Estimates, from a fitted model

Columns: ML-estimated fundamental gap [electronvolts]; ML-estimated volume per atom V₀ [Å³/atom]; ML-estimated melting point [K]
IOSb is 2.27, 25.4, 747
BaNiSO is 1.03, 19.01, 1656
Cd2HO5P is 4.50, 11.76, 1260
RbP0.2As0.8O3 is 4.93, 17.23, 954
AlIn3Mg2N7Ta is 2.64, 12.69, 1838
Li2.6As0.4Se0.5 is 2.51, 16.23, 1329
Rb3Au2I9 is 1.21, 41.9, 641
La0.97Ce0.03P3O9 is 7.95, 13.75, 1213